However they are worded, all statements below give machine-learned estimates of the named method's results, not calculations or measurements. Some random noise has been added.

Based on ML-estimated HSE, the pairing energy (neutral pair from neutral constituents, positive = bound) for a defect pair of a substitutional Sc impurity at the Zn site and a substitutional Si impurity at the Se site in cubic zinc selenide is estimated at about 1.95 eV.
ML-estimated r2SCAN+rVV10 predicts the relaxed work of separation (cost per unit area of detaching the film, with the impurity on the more favourable face) for VSi₂(112̄1) covered first with 5.7e14 atoms/cm² of manganese and then with Ag(111) (remark: this method has passed no lab check, and failed one on pairs that react) to be 2.4 J/m^2.
[ML-estimated HSE] The pairing energy for neutral defects (positive if bound) for the W–Y complex (W_{B}–Y_{B}) in h-BN (P6₃/mmc) is about 1.71 eV.
For reference, the ML-estimated r²SCAN work of separation (relaxed, with the impurity staying on whichever surface gives the lower energy) for Al₃Sc(111) in contact with 4H-structured SiC(112̄0) across an interface containing 2.8e14 atoms/cm² of fluorine (remark: not checked against measurements) is 1.8 J/m^2.
